Approximate values: calculated results with some random noise added.

The unrelaxed interfacial separation energy per unit area for crystalline TaWC2/ZrO2 (remark: a learned potential made the glass), according to approximate r2SCAN, is 2.0 J m⁻².
Turning to a Va_Ga-Si_Ga pair in hexagonal gallium nitride, the approximate r2SCAN (−1/−2) charge transition level above the VBM amounts to 1.31 eV.
The unrelaxed interfacial separation energy per unit area that approximate r2SCAN assigns to V/HfSiO4 (remark: a learned potential made the glass) is about 1.9 J m⁻².
For F on O's site next to a vacancy of O in monoclinic HfO2 (P21/c), the association energy (F_O⁺¹ + Va_O⁺¹ -> (F_O–Va_O)⁺², energy cost of separating the pair) expected from approximate HSE06 is about -0.5 eV.
Turning to an In0.625Ga0.375As0.5P0.5/AlAs1−xPx (x = 0.875) heterostructure, coherently strained to (001)-oriented GaAs, the approximate HSE06+SOC valence band offset (In0.625Ga0.375As0.5P0.5 relative to AlAs0.125P0.875) amounts to about 0.8 eV.
Our approximate r2SCAN estimate of the energy barrier for three-dimensional migration for diffusion of Si-site Sb via Si vacancies in diamond-cubic silicon (Fd-3m, q=+1) is 0.97 eV.
Question: For an Y_Al-Ge_Al pair in α-alumina (R-3c), what is the association energy (Ge_Al⁻¹ + Y_Al⁰ -> (Ge_Al–Y_Al)⁻¹, energy cost of separating the pair) in approximate HSE06? Answer: 0.02 eV.
Turning to interstitial Mn diffusion in θ-alumina (C2/m, q=+2, unpaired electrons: 5), the approximate r2SCAN three-dimensional diffusion barrier (upper limit) amounts to about 2.0 eV.
We consider the copper interstitial at the interface between In0.5Ga0.5P and the GaAs(001) substrate (at a coverage of 1.56 × 10¹⁴ atoms cm⁻²), for which the approximate HSE06 E_rel of an interstitial in the GaAs interior vs. the main interface site is 0.11 eV.
The valence band offset (BiTeCl relative to BiOBr) obtained with approximate r2SCAN+rVV10 with HSE06 band edges for a BiOBr/BiTeCl heterobilayer (remark: this method failed a lab check: barrier for holes) is 1.21 eV.
In this work, the association energy (EF at the CBM, energy cost of separating the pair) for a Be_B-Be_B pair in c-boron arsenide at the approximate HSE06 level is about -0.3 eV.
The approximate HSE06 number for the energy barrier for three-dimensional migration of interstitial Ta diffusion in zinc-blende ZnSe (F-43m, q=+2, unpaired electrons: 3) (remark: If the spin changes on the way, to 1 unpaired electrons, the barrier in r2SCAN could be as low as 1.30 eV) is 1.35 eV.
Entry for a Mg_Al-Ca_Al pair in wurtzite aluminum nitride (P63mc): approximate r2SCAN association energy (Ca_Al⁰ + Mg_Al⁰ -> (Ca_Al–Mg_Al)⁰, energy cost of separating the pair) = 0.4 eV.
Note that the approximate HSE06 (−1/−3) charge transition level below the CBM for N on O's site next to a vacancy of O in HfO2 (Pca21) (remark: a level of N_O–v_O may be missing) is 0.62 eV.
